CaPdGa₆ in P4/mmm was studied in ML-r2SCAN meta-GGA, where its bulk elastic modulus equals 77 GPa. Within ML-r2SCAN+rVV10, Cr₂Sn₃O₈(As₂O₇)₂ in P-1 is found to have a bulk elastic modulus of 37.2 GPa.